Estimates, from a fitted model

Columns: ML-estimated Young's modulus [gigapascals]; ML-estimated thermal conductivity κ [W/(m K)]
Hg2CoBr7 17.3, 0.54
Nb3.56Co9.44 251, 30.7
NiPdSi 185, 19.9
Fe17N3Mn2 191, 10.2
NaTeH12O4 19.2, 1.56
Ti4NbC4Cu 272, 20.0
Mg0.37Ti0.63 101, 17.3
ZrYSi2 190, 19.0